Machine-learning estimates, not calculations

BaNbO3(110)/PbBrF(001) junction by ML-predicted r2SCAN+rVV10 (remark: this method failed a lab check: work of separation) → work of separation 0.5 J m⁻²
A15 W(100)/TeO3(01-12) junction by ML-predicted r2SCAN+rVV10 (remark: this method failed a lab check: work of separation) → work of separation 7.1 J m⁻²
YSi(010)/NbAs(001) junction by ML-predicted r2SCAN+rVV10 → work of separation 2.6 J m⁻²
P63/mmc Cd(10-11) on Pm-3m TaIr3(100) by ML-predicted r2SCAN+rVV10 → work of separation 3.3 J m⁻²
CdSnP2(100)/cubic SrZrO3(100) junction by ML-predicted r2SCAN+rVV10 → work of separation 0.6 J m⁻²
Fd-3m YNi2(111) on Pnma Ni3B(010) by ML-predicted r2SCAN+rVV10 → work of separation 4.3 J m⁻²
TiAl3(112)/Ta5Si3(101) junction by ML-predicted r2SCAN+rVV10 → work of separation 3.7 J m⁻²
I41/amd Sn(110) on Pnma Co2Si(001) by ML-predicted r2SCAN+rVV10 → work of separation 2.6 J m⁻²
SiO2(110) [I-42d]/BaMg2P2(0001) junction by ML-predicted r2SCAN+rVV10 → work of separation 1.9 J m⁻²
Na(100)/SrHfO3(101) junction by ML-predicted r2SCAN+rVV10 (remark: this method failed a lab check: work of separation) → work of separation 0.9 J m⁻²
Ba2TiO4(010)/4H SiC(0001)B junction by ML-predicted r2SCAN+rVV10 → work of separation 1.9 J m⁻²
NdZn(110)/SrMnO3(100) junction by ML-predicted r2SCAN+rVV10 (remark: this method failed a lab check: work of separation) → work of separation 3.3 J m⁻²
WC(10-11)/Nd2O2Se(01-11) junction by ML-predicted r2SCAN+rVV10 (remark: this method failed a lab check: work of separation) → work of separation 2 J m⁻²
Fe(110)/Cu6Sn5(001) junction by ML-predicted r2SCAN+rVV10 → work of separation 2.8 J m⁻²
rutile-structured ZnF2(100)–Cu(001) interface by ML-predicted r2SCAN+rVV10 (remark: this method has passed no lab check, and failed one on pairs that react) → work of separation 0.6 J m⁻²
Fm-3m Co2FeGa(100) on P4/mmm CuAu(001) by ML-predicted r2SCAN+rVV10 → work of separation 4.5 J m⁻²